Rough figures, taken from calculations and perturbed at random.

Q: What is the approximate r2SCAN+rVV10 with HSE06 band edges hole barrier from CsAu into GaSb for Pm-3m CsAu(110) on F-43m GaSb(110)? A: about -1.56 eV.
For the hole barrier from BiVO4 into LaAlO3 of the monoclinic BiVO4 (010)/rhombohedral LaAlO3 (01-12) interface, approximate r2SCAN+rVV10 with HSE06 band edges yields about -0.65 eV.
The entry for P-3m1 HfS2(0001) on Pmc21 AlInN2(010) [wurtzite (10-10)] records the approximate r2SCAN+rVV10 with HSE06 band edges hole barrier from HfS2 into AlInN2 as about -1.31 eV.
Estimated hole barrier from PrN into CaAgAs for the PrN (100)/CaAgAs (10-10) interface (remark: 4f levels left out) (approximate r2SCAN+rVV10 with HSE06 band edges): about -0.81 eV.
In approximate r2SCAN+rVV10 with HSE06 band edges, the hole barrier from RuGe into Sc2O3 associated with the RuGe (110)/Sc2O3 (110) interface is 2.9 eV.
Here the hole barrier from SrHCl into RbHgF3 for the SrHCl (001)/RbHgF3 (100) interface is given by approximate r2SCAN+rVV10 with HSE06 band edges as 1.40 eV.
The hole barrier from AlInAs2 into ZrO2 for the AlInAs2 (100) [zincblende (110)]/polar orthorhombic ZrO2 (110) interface, according to approximate r2SCAN+rVV10 with HSE06 band edges, is about 3.71 eV.
